* copper dialuminide/gallium arsenide (001) interface: ML-DFT-r2SCAN interfacial energy 0.84 J/m²
* botallackite (tribasic copper chloride): ML-DFT-HSE06 high-frequency dielectric constant 3.24
* Zr$_{5}$Si$_{3}$/zinc oxide (10$\bar{1}$0) interface: ML-DFT-r2SCAN interfacial energy -1.41 J/m²
* ScNHCl [P2$_{1}$/c, No. 14]: ML-HSE06+D3 predicted bandgap 4.31 eV
* amorphous Sb80Ni20 oxide: ML-r²SCAN+rVV10 (remark: a learned potential made the glass) formation energy E$_{f}$ -1.47 eV atom⁻¹
* Cd3Pb on amorphous ZrO2: ML-DFT-r2SCAN (remark: a learned potential made the glass; this method failed a lab check) effective work function 3.98 eV
* LiSrLaS$_{3}$ [Pnma, No. 62]: ML-DFT-r2SCAN hole effective mass 1.50 m_e
* fcc copper, Au as a dilute alloying solute: ML-DFT-r2SCAN solution enthalpy referenced to the pure solute element 0.11 eV
* Cs2K2TeH8WO12 [I-4]: ML-r²SCAN+rVV10 incompressibility 29.6 GPa
* amorphous germanium-antimony-selenium (15 at.% Ge, 14 at.% Sb and 71 at.% Se): ML-r²SCAN+D3 (remark: a learned potential made the glass) predicted electronic gap not counting tail states 1.56 eV
* MgIn4Pd2 [Imm2]: ML-DFT-r2SCAN unscreened plasma frequency ω$_{p}$ from the r²SCAN functional 5.67 eV
* MgPbF$_{4}$ (001) surface [P$\bar{1}$, No. 2], from the bulk band edges: ML-DFT-r2SCAN IP 6.97 eV
* Al2Ga2SiGeTe2 [P4mm], (113) surface: an ML model of the study of adsorption in HSE06 (starting from r²SCAN+rVV10's structures) ΔE$_{ads}$(CO) at the HSE06 level -0.55 eV
* amorphous B0.7Si0.3O1N0.43 on 4H-SiC: ML-r²SCAN with hybrid band edges (remark: a learned potential made the glass; this method failed a lab check) conduction-band offset ΔE$_{c}$ (insulator relative to the semiconductor) 3.38 eV
* YTaO$_{4}$ (yttrium tantalate) [P2/c, No. 13], (010) slab: ML-DFT-r2SCAN IP 7.93 eV
* trichromium silicide/H-terminated diamond(111) interface: ML-r²SCAN with HSE06 band edges (remark: this method failed a lab check) n-type SBH 4.81 eV
* YCoW2O8 [P-1]: ML-r²SCAN+U electron effective mass 5.2 m_e
* magnetoplumbite-type SrCo$_{12}$O$_{19}$: ML-DFT-r2SCAN hole effective mass 10.5 m_e
* Sr6Sc23Cd [Fm-3m]: ML-r²SCAN, quasi-harmonic to first order r2SCAN-calculated average linear thermal expansivity at T = 300 K 12.1 ×10⁻⁶ K⁻¹
* C$_{12}$H$_{14}$N$_{2}$O$_{3}$S [C2, No. 5], temp. 300 K: ML-r²SCAN+rVV10 isotopically pure κ$_{ph}$ 1.53 W m-1 K-1
* amorphous SiO2/HfO2 with an oxide layer of 75% La and 25% Sc: ML-DFT-r2SCAN (remark: a learned potential made the glass; this method failed a lab check; the HfO2 is largely crystalline) shift in threshold voltage -0.540 V
* CuAu(101)/TiO2-terminated strontium titanate (001) interface: ML-r²SCAN+rVV10 (remark: this method failed a lab check) work of interfacial separation per unit area 1.01 J/m²
* In$_{0.125}$Ga$_{0.875}$As–Al$_{0.1875}$Ga$_{0.8125}$As$_{0.875}$P$_{0.125}$ heterointerface, pseudomorphic on GaAs(001): ML-HSE06 + SOC (remark: this method failed a lab check) ΔE$_{c}$ (second layer relative to the first layer) 0.34 eV
* Ti4Co3O12 [Pmm2]: ML-r²SCAN+U hole effective mass 6.7 m_e
* a-Ta-In-Ge-O (cation ratio Ta:In:Ge = 59:24:17): ML-r²SCAN+rVV10 (remark: a learned potential made the glass) formation energy E$_{f}$ -2.59 eV atom⁻¹
* a-Sn-B-Sr-O (cation ratio Sn:B:Sr = 70:19:11): ML-r²SCAN with HSE06's shift (remark: a learned potential made the glass; this method failed a lab check) predicted Tauc bandgap E$_{g}$ 2.84 eV
* RuAl(110) on Si3N4(10−10) (α-silicon nitride structure): ML-r²SCAN+rVV10 (remark: this method failed a lab check) work of interfacial separation per unit area 2.67 J/m²
* V$_{12}$Fe$_{2}$Mo$_{9}$Ru [Pmmm, No. 47]: ML-r²SCAN, quasi-harmonic to first order r2SCAN-calculated average linear thermal expansivity at T = 300 K 6.6 ×10⁻⁶ K⁻¹
* ZrHfRu$_{2}$ [P4/mmm, No. 123]: ML-DFT-r2SCAN incompressibility 202 GPa
* Sc4Ta20Rh21N3 [Cc]: ML-DFT-r2SCAN modulus of rigidity 87 GPa
* LiSrB$_{9}$ [C2/m, No. 12]: ML-DFT-r2SCAN high-frequency dielectric constant ε$_{∞}$ (r2SCAN) 7.67
* GdSI [P2/c, No. 13], temp. 300 K: ML-r²SCAN+rVV10 isotopically pure κ$_{ph}$ 1.50 W m-1 K-1